ML estimates (not simulated directly):

Q: What does ML-DFT (r2SCAN) give for Ag2FeGe in P4mm?
A: The E_f is 0.14 eV per atom.

Task: estimate the ML-DFT (r2SCAN) result for N6SiSn5 in C2/m.
Answer: ρ(300 K) 32.2 micro-ohm cm

Task: estimate the ML-r2SCAN+rVV10 with HSE06 band edges result for TiO2 (100) (P4_2/mnm) covered by NaBr (100).
Answer: valence-band offset (NaBr minus TiO2) 1.06 eV

Task: estimate the ML-r2SCAN+rVV10 result for TiAl(101) on N-ended MoN(11−20) (δ-MoN structure) (remark: this method failed a lab check).
Answer: ideal work of separation 3.53 J/m^2